All values below are estimates from a machine-learned model of what the named method would give, not calculations or measurements. Some random noise has been added.

The short answer is that the estimated HSE06 pair stabilization energy (energy saved by combining two neutral defects into a neutral complex) for a defect pair in SiGe, ordered as zinc blende (the real alloy is random) with In on the Si sublattice next to a single Bi atom replacing Ge is 1.5 eV.
For a single F interstitial adjacent to Ga on the B sublattice in bulk hexagonal BN, we find the estimated HSE06 binding energy (drop in energy from two distant neutral defects to one neutral pair) to be 1.80 eV.
For the binding energy of Si containing Br at a site normally held by Si and Sc substituting for Si as nearest neighbours (remark: all defects neutral), estimated HSE06 yields about 2.4 eV.
We report the estimated r2SCAN+rVV10 relaxed film-substrate work of separation for Ru(0001) on O-ended PdCoO2(0001) (delafossite structure) with C at 6.3 atoms per nm² trapped beneath the film (remark: this method has passed no lab check, and failed one on pairs that react) as 3.5 J/m².
The entry for a pair of adjacent defects in WSe2 (P63/mmc) comprising Ti at an interstitial site and Ga occupying one W site records the estimated HSE06 binding energy (cost of moving the two defects far apart, all species neutral) as 2.4 eV.
Our estimated r2SCAN estimate of the bulk-to-interface transfer energy (dopant energy at the best interface site minus that in the semiconductor) for Li at an interstitial site at the interface between Pt7Cu and Si(110) (remark: an idealized interface) is about -0.5 eV.
Estimated r2SCAN+rVV10 work of adhesion (energy per area to part the interface into relaxed surfaces, leaving the impurity where the energy is lower) for RuAl(110) bonded to YOF(0001) (rhombohedral oxyfluoride structure) with S impurities at 9.1e14 cm⁻² in between (remark: this method failed a lab check: a work of adhesion's change between two substrates): 0.4 J/m2.
